Estimated by a model fitted to DFT

Calculations on NiSb$_{2}$ (101)/Mg$_{2}$Sn (110) with ML-estimated r2SCAN+rVV10 (remark: this method failed a lab check: work of separation) yield a work of separation of 1.07 J/m^2.
Calculations on TbHg (110)/tetragonal GeO$_{2}$ (110) with ML-estimated r2SCAN+rVV10 (remark: this method failed a lab check: work of separation) yield a work of separation of 2.54 J/m^2.
Calculations on Pmmn RuB2(100) on Fm-3m Cu(110) with ML-estimated r2SCAN+rVV10 yield a work of separation of 3.52 J/m^2.
With ML-estimated r2SCAN+rVV10, we obtain for P3121 IrGe4(10-10) on Pm-3m CoAl(100) a work of separation of 4.42 J/m^2.